Machine-learning estimates, not calculations

Within ML-r2SCAN+rVV10, Fm-3m HfB12 (110)/P63/mmc Ti (0001) is found to have a work of separation of 6.29 J/m².
Fd-3m LaNi2(111) on Pm-3m LaPd3(111) was studied in ML-r2SCAN+rVV10, where its work of separation equals 2.27 J/m².
Cmcm InI (111)/I-42d MgGeP2 (110) was studied in ML-r2SCAN+rVV10, where its work of separation equals 0.66 J/m².
I4/mmm La2BiO2(101) on Pnma Ru2Si(010) was studied in ML-r2SCAN+rVV10, where its work of separation equals 1.98 J/m².
Within ML-r2SCAN+rVV10, P213 PtAl(100) on P6222 TaGe2(10-10) is found to have a work of separation of 2.51 J/m².
Within ML-r2SCAN+rVV10, Fm-3m TiN (100)/Pm-3m AuZn (100) is found to have a work of separation of 1.45 J/m².
Within ML-r2SCAN+rVV10, P63mc MgTe(11-20) on R-3c LaAlO3(11-20) is found to have a work of separation of 0.88 J/m².
P6/mmm LaCu2(10-10) on Pmmn TaNi3(010) was studied in ML-r2SCAN+rVV10, where its work of separation equals 3.74 J/m².
Fm-3m Ir(111) on I-42d AgAlSe2(110) was studied in ML-r2SCAN+rVV10 (remark: this method failed a lab check: work of separation), where its work of separation equals 1.96 J/m².
Within ML-r2SCAN+rVV10, P21/c Sr2B2O5(001) on R-3m KLaO2(10-14) is found to have a work of separation of 0.93 J/m².
Within ML-r2SCAN+rVV10, In(101) on SiO2(100) (rutile structure) (remark: this method failed a lab check: a work of adhesion's change between two substrates) is found to have a work of separation of 0.33 J/m².
Within ML-r2SCAN+rVV10, C2/m Ni3Sn4 (100)/R-3m PtCoO2 (01-12) is found to have a work of separation of 2.12 J/m².
Within ML-r2SCAN+rVV10, Zn (0001) in contact with ThO2 (111) (fluorite type) (remark: this method failed a lab check: a work of adhesion's change between two substrates) is found to have a work of separation of 0.6 J/m².
P21212 Pd7Se4 (010)/C2/m NbSb2 (10-1) was studied in ML-r2SCAN+rVV10, where its work of separation equals 1.58 J/m².
Within ML-r2SCAN+rVV10, F-43m GaAs (110)/I4mm BaSrTi2O6 (100) [perovskite (110)] is found to have a work of separation of 1.2 J/m².
P-421c Pd4S (001)/Pm-3m CoGa (110) was studied in ML-r2SCAN+rVV10, where its work of separation equals 3.35 J/m².
Within ML-r2SCAN+rVV10, Cmcm TiSi2 (010)/I-4 BPO4 (100) (remark: this method failed a lab check: work of separation) is found to have a work of separation of 0.83 J/m².
Al (111) in contact with Ga2O3 (010) (β-gallia structure) was studied in ML-r2SCAN+rVV10 (remark: this method failed a lab check: a work of adhesion's change between two substrates), where its work of separation equals 2.19 J/m².
Within ML-r2SCAN+rVV10, Fm-3m Rh(111) on I4/mmm WSi2(110) is found to have a work of separation of 5.21 J/m².
Within ML-r2SCAN+rVV10, Fm-3m Co(111) on Pm-3n Nb3Ge(111) is found to have a work of separation of 3.64 J/m².
P63/mmc PtSb (10-11)/F-43m ScAuSn (100) was studied in ML-r2SCAN+rVV10 (remark: this method failed a lab check: work of separation), where its work of separation equals 2.46 J/m².
Within ML-r2SCAN+rVV10, Co(0001) on V-ended V2AlC(0001) (211 MAX structure) (remark: this method has passed no lab check, and failed one on pairs that react) is found to have a work of separation of 5.19 J/m².
Within ML-r2SCAN+rVV10, P6422 TaSi2 (0001)/P4/nmm NdSF (001) (remark: this method failed a lab check: work of separation) is found to have a work of separation of 1.45 J/m².
Within ML-r2SCAN+rVV10, Pbam Ru5Si3 (010)/P-3m1 Ni2In3 (01-11) is found to have a work of separation of 2.94 J/m².